Output of a DFT surrogate for possibly hypothetical materials:

NaVCl6 in #15, Ni_{V} defect by ML-HSE06 (remark: further charges may be stable) -> charge-state transition level (1+/0) referenced to the VBM 0.3 eV
CdInSbTe in #160, In_{i} defect by ML-r²SCAN with HSE06 band edges (remark: further charges may be stable) -> charge-state transition level (1+/0) referenced to the VBM 0.8 eV
CaHf2O5 in #5, La_{Ca} defect by ML-r²SCAN with HSE06 band edges (remark: further charges may be stable) -> charge-state transition level (1+/0) referenced to the VBM 5.3 eV
MgCdSn2As4 in #82, Ga_{Cd} defect by ML-r²SCAN+rVV10 with HSE06 band edges (remark: further charges may be stable) -> charge-state transition level (1+/0) referenced to the VBM 0.8 eV